Machine-learning estimates, not calculations

crystal & theory & remark & interfacial work of separation [J/m2] \\
\hline
Pna21 MgGeN2(010)/P21/c Sr2B2O5(001) interface & estimated r2SCAN+rVV10 & - & 1.1 \\
In(101)/ZrSiO4(100) & estimated r2SCAN+rVV10 & this method failed a lab check: a work of adhesion's change between two substrates & 0.6 \\
Zn(0001)/MoSi2(001) & estimated r2SCAN+rVV10 & this method has passed no lab check, and failed one on pairs that react & 1.9 \\
P63/mmc MoS2(0001)/Cmcm Ca3VN3(100) interface & estimated r2SCAN+rVV10 & - & 0.8 \\
Pbam Ru5Si3(010)/I4/mmm Ba4As2O(001) interface & estimated r2SCAN+rVV10 & this method failed a lab check: work of separation & 1.9 \\
P-6m2 MoP(10-10)/Fm-3m NaBr(100) interface & estimated r2SCAN+rVV10 & this method failed a lab check: work of separation & 0.2 \\
Pm-3m VTc(110)/Pnma LaInO3(001) interface & estimated r2SCAN+rVV10 & this method failed a lab check: work of separation & 3 \\
P-3m1 TiSe2(0001)/P4/nmm TaMoN(001) interface & estimated r2SCAN+rVV10 & - & 1.4 \\
P4/mmm CoPt(100) on I4/mcm CoSn2(101) & estimated r2SCAN+rVV10 & - & 3 \\
P63/mmc Hf(0001)/Pm-3m NbIr3(110) interface & estimated r2SCAN+rVV10 & - & 6.5 \\
Pm-3m LaZn(110)/Fm-3m Mg2Sn(111) interface & estimated r2SCAN+rVV10 & this method failed a lab check: work of separation & 1.3 \\
TiN(001)/TaN-terminated tungsten carbide-structured TaN(10−11) & estimated r2SCAN+rVV10 & this method has passed no lab check, and failed one on pairs that react & 2.2 \\
Fm-3m Ca(100)/Fm-3m Li2O(111) interface & estimated r2SCAN+rVV10 & this method failed a lab check: work of separation & 0.3 \\
Pm-3m ScPt3(100) on Cmmm BiTi8O7(010) & estimated r2SCAN+rVV10 & - & 3.2 \\
P-3m1 TiSe2(0001)/Fm-3m ThN(100) interface & estimated r2SCAN+rVV10 & - & 1.8 \\
Fd-3m LaNi2(111) on P63/mmc Pt2B(0001) & estimated r2SCAN+rVV10 & - & 3.5 \\